Machine-learning estimates for possibly hypothetical materials (not simulated directly):

ML-DFT-r2SCAN run on Al20Ni3Ru15Rh2 (space group P21) finished: predicted energy band gap = 0.0 eV